Values estimated by a neural network for possibly hypothetical materials (not simulated directly).

- Pb₄TiO₁₀ (P-1), (113) slab: ML-RPBE adsorption energy of CO by RPBE -0.71 eV
- Li₂BaTa₂O₇ (Cmcm): ML-r2SCAN meta-GGA hole mass 2.99 m_e
- Sr₂BMo₁₀HO₁₈ (P2₁/c), (20-1) slab: ML-r2SCAN meta-GGA surface energy 1.40 J/m2
- non-crystalline Al–Sc–Si–O (21.1 at.% Al, 8.8 at.% Sc, 8.4 at.% Si and 61.7 at.% O): an ML model of a learned potential density 2.95 g/cm³
- KGeON (Pca21), (010) surface, from the bulk band edges: ML-r2SCAN meta-GGA ionization potential 3.03 eV
- KAc₃GeTe₃ (I4₁32), (310) slab: ML-r²SCAN+rVV10 surface energy 0.64 J/m2
- AlCr₃NiPdS₈ (P1): ML-HSE06 hybrid DFT estimated band gap 1.06 eV
- Ti₂ZnN (P-3m1), N diffusion via vacancies, path: the easiest: ML-r²SCAN on a learned potential's paths migration barrier 2.87 eV
- BaSnO3/YInO3 on KTaO3(001): an ML model of a dielectric-dependent hybrid+SOC (remark: this method failed a lab check) electron barrier from the first layer into the second 1.97 eV
- amorphous Si43Na28K22Li7 oxide: ML-r²SCAN with HSE06's shift (remark: a learned potential made the glass; this method failed a lab check) estimated Tauc gap 5.16 eV
- Rb₂NbIrO₆ (Fm-3m): ML-HSE06 hybrid DFT estimated band gap 0.19 eV
- CuPt₂O₆ (P-31m): ML-r2SCAN meta-GGA estimated band gap 0.00 eV